We used a machine-learned model to estimate what the named method would give for every value below; these are not calculations or measurements. Some random noise has been added.

We consider an interstitial Cu atom attached to the vacancy-centred Ge2V cluster in Si, for which the surrogate HSE06 trap binding energy (last interstitial only, all species neutral, positive if trapped) is about 4.1 eV.
Method: surrogate HSE06; property: neutral-state binding energy; structure: the 1NN complex of one vanadium atom in an interstitial position with a single Ni interstitial in Si (Fd-3m); value: about 1.2 eV.
In the surrogate HSE06 description of a defect pair in SiGe (F-43m) with Sr occupying one Si site next to interstitial F, the neutral-pair binding energy is 1.4 eV.
For the Li_i defect held at the vacancy-dopant cluster B3V in silicon, surrogate HSE06 gives the interstitial binding energy (relative to the existing neutral cluster and a distant neutral interstitial, positive if bound) as about 1.8 eV.
Using surrogate HSE06, we find that the interstitial detachment energy (cost of moving the added interstitial far from the cluster, all species neutral) for a single Fe interstitial bound to the vacancy-dopant cluster ZnV in germanium is 2.9 eV.
Q: What is the surrogate HSE06 association energy (energy released on pairing, with all species neutral) for the nearest-neighbour pair of Te substituting for Si and one Sb atom in place of a host Si atom in Si (Fd-3m)? A: -0.09 eV.
With exchange and correlation described by surrogate HSE06, the association energy (energy released on pairing, with all species neutral) for a single In atom replacing Si paired with one Nb atom in place of a host Si atom at nearest-neighbour distance in SiGe, ordered as zinc blende (the real alloy is random) is 0.9 eV.
Modelling a pair of adjacent defects in SiGe, ordered as zinc blende (the real alloy is random) comprising a single Sc atom replacing Si and substitutional Bi on the Si site with surrogate HSE06, one finds that the complex binding energy (sum of the two neutral formation energies minus that of the neutral pair) is 1.16 eV.
For a pair of adjacent defects in SiGe, ordered as zinc blende (the real alloy is random) comprising one Nb atom in place of a host Ge atom and a single Ta interstitial, the association energy (energy released on pairing, with all species neutral) at the surrogate HSE06 level of theory is 1.68 eV.
Question: For an extra Zn atom between lattice sites adjacent to C occupying one Ge site in germanium, what is the association energy (energy released on pairing, with all species neutral) in surrogate HSE06? Answer: 0.38 eV.
